Machine-learning estimates, not calculations

* Fm-3m CoO(100) on P42/mnm FeGa3(101): surrogate r2SCAN+rVV10 work of separation per unit area 1 J/m2
* NiSi2 (110)/PrAlO3 (10-14) interface: surrogate r2SCAN+rVV10 (remark: this method failed a lab check: work of separation) work of separation per unit area 1.2 J/m2
* Si3Ge (110) [diamond structure (100)]/rhombohedral LaAlO3 (01-12) interface: surrogate r2SCAN+rVV10 work of separation per unit area 2.2 J/m2
* F-43m GaN(110) on Fd-3m ZnAl2O4(110): surrogate r2SCAN+rVV10 work of separation per unit area 1.9 J/m2
* NbP (001)/Ba4As2O (001) interface: surrogate r2SCAN+rVV10 (remark: this method failed a lab check: work of separation) work of separation per unit area 1.7 J/m2
* Cu6Sn5 (100)/Nb5Se4 (100) interface: surrogate r2SCAN+rVV10 work of separation per unit area 0.8 J/m2
* As (0001)/TaS3 (10-1) interface: surrogate r2SCAN+rVV10 work of separation per unit area 0.2 J/m2
* PtCoO2 (0001)/NbAs2 (10-1) interface: surrogate r2SCAN+rVV10 work of separation per unit area 4 J/m2
* LaPt2 (100)/Ir2Si (100) interface: surrogate r2SCAN+rVV10 work of separation per unit area 3.8 J/m2
* Al (110)/ScSi (010) interface: surrogate r2SCAN+rVV10 work of separation per unit area 2.2 J/m2
* Bi2Al4O9 (010)/ZnAs (010) interface: surrogate r2SCAN+rVV10 work of separation per unit area 0.6 J/m2
* KAuO2 (010)/BaO2 (001) interface: surrogate r2SCAN+rVV10 work of separation per unit area 0.2 J/m2
* Mg (0001)/IrSi (101) interface: surrogate r2SCAN+rVV10 work of separation per unit area 2.5 J/m2
* I4/mcm Co2B(211) on P63/mmc CuS(0001): surrogate r2SCAN+rVV10 work of separation per unit area 2.5 J/m2
* Ga (100)/Pt3Ge2 (100) interface: surrogate r2SCAN+rVV10 work of separation per unit area 2.8 J/m2
* Fm-3m PbTe(100) on Pa-3 MgTe2(100): surrogate r2SCAN+rVV10 work of separation per unit area 0.3 J/m2
* Ti3InN (111)/Mo2GaC (0001) interface: surrogate r2SCAN+rVV10 work of separation per unit area 5.3 J/m2
* Ta (110)/orthorhombic CsPbBr3 (010) interface: surrogate r2SCAN+rVV10 (remark: this method failed a lab check: work of separation) work of separation per unit area 1.6 J/m2
* P-31c Ti3O(10-10) on Im-3m Na(110): surrogate r2SCAN+rVV10 work of separation per unit area 1 J/m2
* MoB2 (10-11)/Y2Si2O7 (010) interface: surrogate r2SCAN+rVV10 (remark: this method failed a lab check: work of separation) work of separation per unit area 1.9 J/m2
* P4/mmm BaNb4O6(001) on I-42d CdSnP2(100): surrogate r2SCAN+rVV10 (remark: this method failed a lab check: work of separation) work of separation per unit area 0.7 J/m2
* P21/c LaTaO4(100) on Cmc21 BaZnF4(110): surrogate r2SCAN+rVV10 work of separation per unit area 1.5 J/m2
* TiAl3 (001)/BaPd (010) interface: surrogate r2SCAN+rVV10 work of separation per unit area 1.3 J/m2
* ZrSiS (001)/Cu2SiS3 (010) interface: surrogate r2SCAN+rVV10 (remark: this method failed a lab check: work of separation) work of separation per unit area 0.5 J/m2
* Co2MnGa (110)/Cs2PtCl6 (110) interface: surrogate r2SCAN+rVV10 (remark: this method failed a lab check: work of separation) work of separation per unit area 0.8 J/m2
* Pbcn Mo2C(101) on Fm-3m SrF2(111): surrogate r2SCAN+rVV10 (remark: this method failed a lab check: work of separation) work of separation per unit area 0.9 J/m2
* LaPt2 (110)/Al (100) interface: surrogate r2SCAN+rVV10 work of separation per unit area 3 J/m2
* P63/mcm Sc5Ge3(10-10) on P63/mcm Hf5Al3N(10-10): surrogate r2SCAN+rVV10 work of separation per unit area 3.7 J/m2
* Ir3Si (001)/Nb3Ge (111) interface: surrogate r2SCAN+rVV10 work of separation per unit area 5.1 J/m2
* BaCu2Se2 (100)/In2Ge2O7 (110) interface: surrogate r2SCAN+rVV10 work of separation per unit area 1.2 J/m2
* ThCu2P2 (0001)/HfS2 (0001) interface: surrogate r2SCAN+rVV10 work of separation per unit area 0.5 J/m2
* Fm-3m PbF2(110) on P-3m1 CaMg2Sb2(0001): surrogate r2SCAN+rVV10 work of separation per unit area 1 J/m2